Compound & Symmetry & Functional & Result \\
\hline
V$_{4}$OF$_{11}$ & P1 & ML-HSE06 hybrid DFT & electronic permittivity 2.85 \\
SnCa$_{5}$S$_{6}$ & C2/m & ML-r2SCAN meta-GGA & electronic permittivity by r2SCAN 5.46 \\
WSeS & P31m & ML-r2SCAN meta-GGA & electronic permittivity 11.4 \\
Sr2PdPtF12 & P-1 & ML-r2SCAN meta-GGA & electronic permittivity 2.75 \\
InLuTe$_{2}$O$_{7}$ & C2/c & ML-r2SCAN meta-GGA & electronic permittivity 4.33 \\
InH$_{5}$FeP$_{3}$O$_{10}$ & C2 & ML-HSE06 hybrid DFT & electronic permittivity 2.74 \\
ordered ZrTa$_{0.5}$Nb$_{0.5}$TlPbO$_{6}$ & P-1 & ML-HSE06 hybrid DFT & electronic permittivity 5.52 \\
BiO$_{2}$ & P4/ncc & ML-r²SCAN+U and PBEsol+U & electronic permittivity 7.29 \\